tetragonal Lu2O2Te [I4/mmm, no. 139] was studied in ML-r2SCAN shifted to the HSE06 gap, where its refractive index perpendicular to the c axis at 589 nm equals 3.0.